{"formula": "V₃Sb₆O₂₀", "sg": "#20", "xc": "ML-r2SCAN+U", "conduction-band density-of-states effective mass [m_0]": 1.86}
{"formula": "CrTe₃O₁₂", "sg": "#1", "xc": "ML-r2SCAN", "conduction-band density-of-states effective mass [m_0]": 8.4}
{"formula": "Ce4ZrO10", "sg": "I4/m", "xc": "ML-r2SCAN", "conduction-band density-of-states effective mass [m_0]": 23.8}
{"formula": "VMoO₅F", "sg": "#2", "xc": "ML-r2SCAN+U", "conduction-band density-of-states effective mass [m_0]": 3.7}
{"formula": "BaSrTiS₄", "sg": "#11", "xc": "ML-r2SCAN+rVV10", "conduction-band density-of-states effective mass [m_0]": 2.03}
{"formula": "ScPTe₃", "sg": "#9", "xc": "ML-r2SCAN+rVV10", "conduction-band density-of-states effective mass [m_0]": 1.24}
{"formula": "CsBe₂(BO₃)F₂ (cesium beryllium borate fluoride)", "sg": "#155", "xc": "ML-r2SCAN", "conduction-band density-of-states effective mass [m_0]": 0.51}
{"formula": "β-yttrium tetrahydroborate", "xc": "ML-r2SCAN", "conduction-band density-of-states effective mass [m_0]": 2.68}
{"formula": "Li2YNpTe4", "sg": "P2/m", "xc": "ML-r2SCAN+rVV10", "conduction-band density-of-states effective mass [m_0]": 0.64}
{"formula": "NaLaGeS₄", "sg": "#4", "xc": "ML-r2SCAN+rVV10", "conduction-band density-of-states effective mass [m_0]": 1.83}
{"formula": "Ta₃Ni₂Mo₄Rh₃W₃O₃₂", "sg": "#11", "xc": "ML-r2SCAN+U", "conduction-band density-of-states effective mass [m_0]": 4.7}
{"formula": "Ti₅H₅N₅O₂", "sg": "#2", "xc": "ML-r2SCAN+rVV10", "conduction-band density-of-states effective mass [m_0]": 4.0}
{"formula": "ScSn₃(SO₄)₄", "sg": "#6", "xc": "ML-r2SCAN+U", "conduction-band density-of-states effective mass [m_0]": 4.5}
{"formula": "Ni₅P₆PtO₂₄", "sg": "#146", "xc": "ML-r2SCAN+U", "conduction-band density-of-states effective mass [m_0]": 8.0}
{"formula": "CrCo3BiI3O12", "sg": "R-3c", "xc": "ML-r2SCAN+U", "conduction-band density-of-states effective mass [m_0]": 3.3}
{"formula": "K3Bi3SnS8", "sg": "R-3m", "xc": "ML-r2SCAN+rVV10", "conduction-band density-of-states effective mass [m_0]": 0.68}
{"formula": "B₈As", "sg": "#8", "xc": "ML-r2SCAN", "conduction-band density-of-states effective mass [m_0]": 0.83}
{"formula": "LiBaYO₃", "sg": "#63", "xc": "ML-r2SCAN+rVV10", "conduction-band density-of-states effective mass [m_0]": 0.76}
{"formula": "MoTiW2O6", "sg": "R3", "xc": "ML-r2SCAN+U", "conduction-band density-of-states effective mass [m_0]": 13.7}
{"formula": "CsCoHSe₃O₁₀", "sg": "#4", "xc": "ML-r2SCAN+U", "conduction-band density-of-states effective mass [m_0]": 2.55}
{"formula": "Na₂Bi₂Ti₃O₁₀", "sg": "#7", "xc": "ML-r2SCAN+rVV10", "conduction-band density-of-states effective mass [m_0]": 2.37}
{"formula": "Sr₇CaY₈Au₈S₂₄", "sg": "#160", "xc": "ML-r2SCAN", "conduction-band density-of-states effective mass [m_0]": 0.96}
{"formula": "PtGeO₃", "sg": "#2", "xc": "ML-r2SCAN+U", "conduction-band density-of-states effective mass [m_0]": 0.80}
{"formula": "Cu₂MgAs₂S₆", "sg": "#15", "xc": "ML-r2SCAN", "conduction-band density-of-states effective mass [m_0]": 1.41}
{"formula": "KZnSF", "sg": "#186", "xc": "ML-r2SCAN", "conduction-band density-of-states effective mass [m_0]": 0.34}
{"formula": "Zn₂P₂Te₆", "sg": "#12", "xc": "ML-r2SCAN+rVV10", "conduction-band density-of-states effective mass [m_0]": 0.47}
{"formula": "Si₁₄H₈N₂O₆Te", "sg": "#2", "xc": "ML-r2SCAN+rVV10", "conduction-band density-of-states effective mass [m_0]": 2.61}
{"formula": "KCo₃(HAsO₄)₂(AsO₄)₂", "sg": "#15", "xc": "ML-r2SCAN+U", "conduction-band density-of-states effective mass [m_0]": 8.0}
{"formula": "LaF₃ (lanthanum(III) fluoride)", "sg": "#164", "xc": "ML-r2SCAN", "conduction-band density-of-states effective mass [m_0]": 37}
{"formula": "CuPO₂", "sg": "#12", "xc": "ML-r2SCAN+U", "conduction-band density-of-states effective mass [m_0]": 2.43}
{"formula": "Cs₂Au₂Se₃", "sg": "#15", "xc": "ML-r2SCAN+rVV10", "conduction-band density-of-states effective mass [m_0]": 1.67}
{"formula": "Fr₂Li₄AlBS₆", "sg": "#115", "xc": "ML-r2SCAN+rVV10", "conduction-band density-of-states effective mass [m_0]": 0.62}